Estimated by a model fitted to DFT

α-quartz SiO2, Al on Si's site next to interstitial O by estimated HSE06 => reaction energy gain for Al_Si(0) + O_i(+1) → Al_Si–O_i(+1) 1.71 eV
β-Si3N4, B on the Si sublattice adjacent to Be occupying one Si site by ML-estimated HSE06 => binding energy of the complex formed via B_Si(0) + Be_Si(0) → B_Si–Be_Si(0) 0.95 eV
monoclinic HfO2, first-neighbour pair formed by one O atom in an interstitial position and one Fe atom in an interstitial position by ML-predicted HSE06 => fixed-charge binding energy (q = +3) 0.32 eV
zinc-blende SiGe, B replacing a Ge atom next to Bi at a Ge site, an ordered alloy by surrogate HSE06 => binding energy (positive if they attract) (B_Ge(-1) + Bi_Ge(+1) → B_Ge–Bi_Ge(0)) 0.37 eV
silicon, nearest-neighbor pair of an extra, interstitial chlorine atom and gold on the silicon site by surrogate HSE06 => energy lowering upon pairing, Au_Si(-1) + Cl_i(0) → Au_Si–Cl_i(-1) 1.43 eV